Note: every value here is a machine-learned estimate of the named method's result; none was calculated or measured. Some random noise has been added.

The ML-r2SCAN+rVV10 work of separation (relaxed separated slabs minus the joined interface, per unit area, with the impurity on its preferred side) for Cu(001) on Mo2N(001) (anti-anatase structure) with 5.5e14 H atoms per square centimetre between them (remark: this method has passed no lab check, and failed one on pairs that react) is 2.48 J/m2.
When the Al(001)/Ga2O3(010) (β-gallia structure) boundary decorated with Mg at 8.0 atoms per nm² (remark: not checked against measurements) is treated with ML-DFT-r2SCAN, the separation energy per unit area (after relaxation, impurity kept on the side that minimizes the energy) is about 1.5 J/m2.
We consider chlorine substituting for oxygen neighboring antimony substituting for zirconium (ClO–SbZr) in ZrSiO4 (zirconium(IV) silicate) (I41/amd), for which the ML-DFT-HSE06 Eb for neutral defects (positive = bound) is 1.7 eV.
The ML-DFT-r2SCAN result for the work of adhesion (energy per area to part the interface into relaxed surfaces, leaving the impurity where the energy is lower) of the Pt(001)/BiOCl(001) (matlockite structure) boundary decorated with Cl at a dose of 2.6e14 cm^-2 (remark: not checked against measurements) is 0.0 J/m2.
The predicted pair binding energy for neutral defects (energy released on pairing) for substitutional N on the O site adjacent to interstitial vanadium in rutile SnO2 (P4_2/mnm), using ML-DFT-HSE06, is 3.5 eV.
The binding energy E<sub>b</sub> (neutral pair from neutral constituents, energy cost of separating the pair) for a Bi-on-N substitution paired with the H interstitial in AlN (aluminum nitride), according to ML-DFT-HSE06, is 0.3 eV.
In the ML-r2SCAN+rVV10 description of the In(101)/HfN(001) (rock salt structure) boundary decorated with a sheet density of 4.5e14 Mn atoms per cm² (remark: this method has passed no lab check, and failed one on pairs that react), the relaxed interfacial work of separation is 2.62 J/m2.
